Task: estimate the ML-r2SCAN meta-GGA result for a-Zr31Cu21W17P31 (at.%) (remark: a learned potential made the glass).
Answer: density 8.4 g/cm^3

Q: What does ML-r2SCAN+rVV10 give for amorphous As17Sb9Te52Ge22 (remark: a learned potential made the glass)?
A: The density is 5.4 g/cm^3.

Task: estimate the ML-r2SCAN meta-GGA result for non-crystalline Cu49W24P14N13 (at.%) (remark: a learned potential made the glass).
Answer: density 10.4 g/cm^3

Q: What does ML-r2SCAN+rVV10 give for non-crystalline (HfO2)0.881(SiO2)0.083(Lu2O3)0.036 (remark: a learned potential made the glass)?
A: The density is 8.9 g/cm^3.

Task: estimate the ML-r2SCAN+rVV10 result for non-crystalline Si0.54B0.25Al0.21O1.4N0.247 (remark: a learned potential made the glass).
Answer: density 2.3 g/cm^3

Q: What does ML-r2SCAN meta-GGA give for a-W79Sn12Zr9 (at.%) (remark: a learned potential made the glass)?
A: The density is 15.6 g/cm^3.

Q: What does ML-r2SCAN+rVV10 give for non-crystalline (Al2O3)0.324(SiO2)0.493(B2O3)0.085(ZrO2)0.099 (remark: a learned potential made the glass)?
A: The density is 2.8 g/cm^3.

Task: estimate the ML-r2SCAN meta-GGA result for a-La37Zr29Ti18Co16 (at.%) (remark: a learned potential made the glass).
Answer: density 6.4 g/cm^3

Q: What does ML-r2SCAN+rVV10 give for non-crystalline Mg8Te46Se46 (at.%) (remark: a learned potential made the glass)?
A: The density is 5.1 g/cm^3.

Task: estimate the ML-r2SCAN+rVV10 result for MgO–TeO2–Al2O3 glass (47.1 mol% MgO, 37.9 mol% TeO2, 14.9 mol% Al2O3) (remark: a learned potential made the glass).
Answer: density 4.3 g/cm^3

Q: What does ML-r2SCAN+rVV10 give for non-crystalline (Ta2O5)0.284(HfO2)0.507(Al2O3)0.209 (remark: a learned potential made the glass)?
A: The density is 7.4 g/cm^3.

Task: estimate the ML-r2SCAN+rVV10 result for amorphous Al54Nb46 oxide (remark: a learned potential made the glass).
Answer: density 4.0 g/cm^3